Estimated by a model fitted to DFT

ML-predicted HSE06 run on alpha-quartz SiO₂, O self-interstitial paired with a vanadium interstitial finished: binding energy for p-type limit, E_F = E_v (isolated defects minus complex) = -0.15 eV
surrogate HSE06 run on rhombohedral LaAlO3 (space group R-3c), extra, interstitial Cr atom beside a Be_i interstitial finished: neutral binding energy = 0.84 eV